About these data: all values are estimated by a machine-learned model of the named method and are neither calculated nor measured. Some random noise has been added.

Property: pair binding strength (energy by which the neutral pair lies below its separate neutral constituents); system: Si (Fd-3m) with one Hf atom in an interstitial position sitting right next to substitutional Zr; surrogate HSE06 value: about 1.46 eV.
The table lists the surrogate HSE06 pair binding energy (neutral charge states, negative if unbound) for Sr on the Ge sublattice and an extra S atom between lattice sites side by side in Ge (Fd-3m) as 1.8 eV.
The surrogate HSE06 prediction for the complex binding energy (sum of the two neutral formation energies minus that of the neutral pair) of the first-neighbour pair formed by one Ta atom in place of a host Ge atom and an extra Na atom between lattice sites in SiGe (F-43m) is about 0.4 eV.
Going by surrogate HSE06, the capture energy (drop in energy on adding one neutral interstitial to the neutral cluster) for germanium containing the Zr interstitial attached to a monovacancy with one Se substituted in its first shell should be 2.9 eV.
The surrogate HSE06 value of the defect binding energy (pair and separate parts all uncharged, positive means bound) for the first-neighbour pair formed by Zr occupying one Si site and interstitial Pd in SiGe is 1.41 eV.
The attachment energy (one extra neutral interstitial joining a neutral cluster, positive if bound) that surrogate HSE06 assigns to the defect in silicon made by adding Pt at an interstitial site to the vacancy-centred Be2V cluster is 4.2 eV.
The surrogate HSE06 functional places the pairwise binding energy for SiGe, ordered as zinc blende (the real alloy is random) containing the Pd interstitial and one Cr atom in place of a host Ge atom as nearest neighbours (remark: all defects neutral) at 1.21 eV.
This section concerns the In-on-Ge substitution in the first coordination shell of interstitial S in SiGe, ordered as zinc blende (the real alloy is random), whose defect-pair binding energy (all species neutral, positive for attraction) in surrogate HSE06 is about 0.5 eV.
System: the vacancy-centred AlBi2V cluster in Si (Fd-3m); functional: surrogate HSE06; total neutral-cluster binding energy: 4.7 eV.
